Estimates, from a fitted model

# ML-estimated dielectric constant; ML-estimated thermal conductivity [W/(cm K)]; ML-estimated bulk modulus K [gigapascals]; ML-estimated band gap [electron volts]; ML-estimated highest phonon frequency [meV]
Ir0.25Zr0.075Sn0.175Hf0.25Pt0.25O2: 15.2 0.091 228 1.9 97.7
orthorhombic MnPO4 (#60): 8.4 0.0460 76 2.3 140
MnSiTeO6: 9.9 0.053 131 3.0 99.5
K2Zn3S4O12: 6.6 0.0153 27.5 5.5 134
Na2Gd3Tc2P3O20: 9.9 0.0246 86 3.1 142
KNdNb2O7 (potassium neodymium niobium oxide): 52 0.0134 89 3.6 113
GaSi3AsH9N3O: 5.6 0.0225 18.6 4.5 328
KSmC2O6: 8.4 0.0155 59 5.8 184